ML-DFT-r2SCAN gives tetragonal B4Th in P4/mbm an inverse volume compressibility of 208 GPa.
ML-DFT-r2SCAN gives monoclinic Ba3GaSn2 in Pm an ε2 at 2 eV excluding the intraband (Drude) term of 13.8.